Estimates for ideal, clean interfaces

{"compound": "F-43m GaP(100) on R-3m CaCN2(01-12)", "method": "ML-r²SCAN+rVV10", "interface separation energy [J/m²]": 0.8}
{"compound": "LaNi2 (110) [Fd-3m] on Y2Ti2O7 (110) [Fd-3m]", "method": "ML-r²SCAN+rVV10", "remark": "this method failed a lab check: work of separation", "interface separation energy [J/m²]": 1.5}
{"compound": "CoGa (110) [Pm-3m] on CaI2 (0001) [P-3m1]", "method": "ML-r²SCAN+rVV10", "remark": "this method failed a lab check: work of separation", "interface separation energy [J/m²]": 0.2}
{"compound": "TaMoN (001) [P4/nmm] on NbN (10-10) [P-6m2]", "method": "ML-r²SCAN+rVV10", "interface separation energy [J/m²]": 1.6}
{"compound": "Pm-3m Ti3AlC(100) on P21/m Ir4Si5(001)", "method": "ML-r²SCAN+rVV10", "interface separation energy [J/m²]": 3.6}
{"compound": "Ru (10-10) [P6_3/mmc] on SrCaSi (001) [Pnma]", "method": "ML-r²SCAN+rVV10", "remark": "this method failed a lab check: work of separation", "interface separation energy [J/m²]": 2.9}
{"compound": "I4/mcm Co2B(110) on Pm-3m YZn(100)", "method": "ML-r²SCAN+rVV10", "interface separation energy [J/m²]": 4.3}
{"compound": "ZrTe2 (0001) [P-3m1] on PtAl (111) [P2_13]", "method": "ML-r²SCAN+rVV10", "interface separation energy [J/m²]": 1.3}
{"compound": "P4/mmm MnGa(001) on I4/mmm TaNi2(112)", "method": "ML-r²SCAN+rVV10", "interface separation energy [J/m²]": 4.3}
{"compound": "NbTe2 (20-1) [C2/m] on TmIn3 (111) [Pm-3m]", "method": "ML-r²SCAN+rVV10", "interface separation energy [J/m²]": 0.9}
{"compound": "MgS (100) [Fm-3m] on Tm2O2S (01-11) [P-3m1]", "method": "ML-r²SCAN+rVV10", "interface separation energy [J/m²]": 1}
{"compound": "RbCaF3 (110) [Pm-3m] on CsBr (110) [Pm-3m]", "method": "ML-r²SCAN+rVV10", "interface separation energy [J/m²]": 0.6}
{"compound": "Hf5Ge3 (10-11) [P6_3/mcm] on PtIn2 (111) [Fm-3m]", "method": "ML-r²SCAN+rVV10", "interface separation energy [J/m²]": 2.3}
{"compound": "Hf2Si (101) [I4/mcm] on TiH2 (101) [I4/mmm]", "method": "ML-r²SCAN+rVV10", "interface separation energy [J/m²]": 2.4}
{"compound": "RuB2 (100) [Pmmn] on LaRu2 (111) [Fd-3m]", "method": "ML-r²SCAN+rVV10", "interface separation energy [J/m²]": 3.4}
{"compound": "Cs2HgO2 (001) [I4/mmm] on CaAgP (10-10) [P-62m]", "method": "ML-r²SCAN+rVV10", "interface separation energy [J/m²]": 0.6}